Output of a DFT surrogate (not first-principles results)

monolayer Bi2Te3 on Pb(110) by ML-r2SCAN+rVV10 -> unrelaxed W_sep 0.45 J/m2
Pb(110) contact to monolayer Bi2Se3 by ML-r2SCAN+rVV10 -> unrelaxed W_sep 0.47 J/m2
monolayer MoTe2 on Bi(0001) by ML-r2SCAN+rVV10 -> unrelaxed W_sep 0.30 J/m2
TiN(110) contact to monolayer BiOCl by ML-r2SCAN+rVV10 -> unrelaxed W_sep 1.48 J/m2
Re(0001) contact to monolayer SnS2 by ML-r2SCAN+rVV10 -> unrelaxed W_sep 6.51 J/m2
As(0001) contact to monolayer PtTe2 by ML-r2SCAN+rVV10 -> unrelaxed W_sep 0.30 J/m2
monolayer ZrSe2 on Re(10-10) by ML-r2SCAN+rVV10 -> unrelaxed W_sep 1.93 J/m2
Ti(0001) contact to monolayer SnSe2 by ML-r2SCAN+rVV10 -> unrelaxed W_sep 7.15 J/m2
RuAl(110) contact to monolayer GaTe by ML-r2SCAN+rVV10 -> unrelaxed W_sep 1.36 J/m2
HfN(100) contact to monolayer MoSi2N4 by ML-r2SCAN+rVV10 -> unrelaxed W_sep 0.83 J/m2
Td-MoTe2 contact to monolayer PdS2 by ML-r2SCAN+rVV10 -> unrelaxed W_sep 0.28 J/m2
TiN(100) contact to monolayer WSSe (S side down) by ML-r2SCAN+rVV10 -> unrelaxed W_sep 0.69 J/m2